Surrogate-model predictions

Crystal, Theory, Remark, Result
Ti2C(100) covered by LiZn(100), ML-predicted r²SCAN+rVV10, -, interface separation energy 2.63 J m-2
P63/mmc Er(0001) on R3m MoS2(0001), ML-predicted r²SCAN+rVV10, this method failed a lab check: work of separation, interface separation energy 2.03 J m-2
ScAlO3(001) covered by LaMg3(110), ML-predicted r²SCAN+rVV10, this method failed a lab check: work of separation, interface separation energy 1.83 J m-2
Rb2TeCl6(111) covered by TiAlN2(001) [rock salt (100)], ML-predicted r²SCAN+rVV10, this method failed a lab check: work of separation, interface separation energy 1.28 J m-2
R-3 ScCl3(0001) on R-3 Ba2BiSbO6(0001), ML-predicted r²SCAN+rVV10, -, interface separation energy 0.27 J m-2
WSe2(0001) covered by ScCl3(0001), ML-predicted r²SCAN+rVV10, -, interface separation energy 0.22 J m-2
LaRu2(110) covered by ZrB2(10-11), ML-predicted r²SCAN+rVV10, -, interface separation energy 4 J m-2
Nb5N6(0001) covered by Ta2GaC(0001), ML-predicted r²SCAN+rVV10, -, interface separation energy 2.51 J m-2
Sn(100)/Si-terminated RuSi(111) (caesium chloride structure) interface, ML-predicted r²SCAN+rVV10, "this method has passed no lab check, and failed one on pairs that react", work of interfacial separation per unit area 1.57 J m-2
YScO3(110) covered by CsICl2(01-12), ML-predicted r²SCAN+rVV10, -, interface separation energy 0.46 J m-2
ZnO(11-20) covered by NdGa2(10-11), ML-predicted r²SCAN+rVV10, this method failed a lab check: work of separation, interface separation energy 1.85 J m-2
R-3m Bi(0001) on P63/mmc WB2(0001), ML-predicted r²SCAN+rVV10, -, interface separation energy 1.59 J m-2
RbTmS2(0001) covered by In(001), ML-predicted r²SCAN+rVV10, this method failed a lab check: work of separation, interface separation energy 0.25 J m-2
Ir(111)/CoSi2(111) (fluorite structure) interface, ML-predicted r²SCAN+rVV10, "this method has passed no lab check, and failed one on pairs that react", work of interfacial separation per unit area 4.43 J m-2
TiGa3(001) covered by bcc W(111), ML-predicted r²SCAN+rVV10, -, interface separation energy 4.42 J m-2
CuGaS2(101) covered by VH2(111), ML-predicted r²SCAN+rVV10, this method failed a lab check: work of separation, interface separation energy 0.98 J m-2